Neural-network predictions for real and hypothetical materials.

Cmcm MgTi<sub>2</sub>O<sub>5</sub>(001)/F-43m InP(110) heterointerface / ML-r²SCAN+rVV10 with HSE06 band edges / valence offset (film less substrate) -2.4 eV
Fm-3m Li<sub>2</sub>Te(110)/Pnma MoO<sub>3</sub>(100) heterointerface / ML-r²SCAN+rVV10 with HSE06 band edges / valence offset (film less substrate) 3.0 eV
Fm-3m RbCl(100)/P6<sub>3</sub>/m LaBr<sub>3</sub>(10-11) heterointerface / ML-r²SCAN+rVV10 with HSE06 band edges / valence offset (film less substrate) 0.0 eV
P2<sub>1</sub>/c Mg<sub>3</sub>P<sub>2</sub>O<sub>8</sub>(011)/P6<sub>3</sub>mc AlN(10-10) heterointerface / ML-r²SCAN+rVV10 with HSE06 band edges / valence offset (film less substrate) -1.8 eV
Cmc2<sub>1</sub> Rb<sub>2</sub>S<sub>3</sub>(010)/P-62m CaP(10-10) heterointerface, lattice match 2 / ML-r²SCAN+rVV10 with HSE06 band edges / valence offset (film less substrate) -1.7 eV
Fm-3m NaI(100)/P2<sub>1</sub>2<sub>1</sub>2<sub>1</sub> ZnO<sub>2</sub>H<sub>2</sub>(101) heterointerface / ML-r²SCAN+rVV10 with HSE06 band edges / valence offset (film less substrate) 1.5 eV
P6<sub>3</sub>/mmc WSe<sub>2</sub>(0001)/Cmcm NaAlF<sub>4</sub>(010) heterointerface / ML-r²SCAN+rVV10 with HSE06 band edges / valence offset (film less substrate) 4.7 eV
F-43m GaP(100)/I4<sub>1</sub>/amd HfSiO<sub>4</sub>(101) heterointerface / ML-r²SCAN+rVV10 with HSE06 band edges / valence offset (film less substrate) 3.3 eV
R-3m Ca2AsI(10-14) on I4/mmm SrO2(001) / ML-r²SCAN+rVV10 with HSE06 band edges / valence offset (film less substrate) 2.4 eV
Pbcm CaNb2O4(100) on F-43m ZnS(110) / ML-r²SCAN+rVV10 with HSE06 band edges / valence offset (film less substrate) 2.4 eV
R-3m Ba<sub>2</sub>NF(10-14)/I4/mcm RbN<sub>3</sub>(112) heterointerface / ML-r²SCAN+rVV10 with HSE06 band edges / valence offset (film less substrate) 2.9 eV
Fm-3m BaO(100)/I-42d SiO<sub>2</sub>(110) heterointerface / ML-r²SCAN+rVV10 with HSE06 band edges / valence offset (film less substrate) 3.7 eV
Immm LiC(101)/Pca2<sub>1</sub> ZrO<sub>2</sub>(210) heterointerface / ML-r²SCAN+rVV10 with HSE06 band edges / valence offset (film less substrate) 0.2 eV
Fm-3m KI(110)/I4<sub>1</sub>/amd HfSiO<sub>4</sub>(110) heterointerface / ML-r²SCAN+rVV10 with HSE06 band edges / valence offset (film less substrate) 2.4 eV
Pnma CaTiO3(001) on P63/m Ba4Ta2O9(0001) / ML-r²SCAN+rVV10 with HSE06 band edges / valence offset (film less substrate) -1.8 eV
Pbcm PbO(100)/R-3c AlF<sub>3</sub>(10-11) heterointerface / ML-r²SCAN+rVV10 with HSE06 band edges / valence offset (film less substrate) 7.0 eV
Fm-3m KI(100) on P21/c Ba2Bi2O5(100) / ML-r²SCAN+rVV10 with HSE06 band edges / valence offset (film less substrate) -0.6 eV
P-42<sub>1</sub>m BaSe<sub>3</sub>(001)/R3m GeTe(11-20) heterointerface / ML-r²SCAN+rVV10 with HSE06 band edges / valence offset (film less substrate) -1.4 eV
P-42<sub>1</sub>m AgYTe<sub>2</sub>(100)/Pnma Ca<sub>2</sub>Sn(001) heterointerface / ML-r²SCAN+rVV10 with HSE06 band edges / valence offset (film less substrate) -1.1 eV
I-43d Bi<sub>4</sub>Ge<sub>3</sub>O<sub>12</sub>(100)/R-3m AgScO<sub>2</sub>(01-12) heterointerface / ML-r²SCAN+rVV10 with HSE06 band edges / valence offset (film less substrate) -1.0 eV
P6<sub>3</sub>/mmc K<sub>3</sub>Sb(10-10)/Fd-3m ZnGa<sub>2</sub>O<sub>4</sub>(100) heterointerface, lattice match 2 / ML-r²SCAN+rVV10 with HSE06 band edges / valence offset (film less substrate) 3.7 eV
R-3m RbLaSe<sub>2</sub>(10-14)/Pnna BiNbO<sub>4</sub>(100) heterointerface / ML-r²SCAN+rVV10 with HSE06 band edges / valence offset (film less substrate) 1.9 eV
F-43m BP(110)/P-62m CaAgAs(10-10) heterointerface / ML-r²SCAN+rVV10 with HSE06 band edges / valence offset (film less substrate) -0.9 eV
Fm-3m BaO(100)/R-3m GeSb<sub>2</sub>Te<sub>4</sub>(0001) heterointerface / ML-r²SCAN+rVV10 with HSE06 band edges / valence offset (film less substrate) -0.4 eV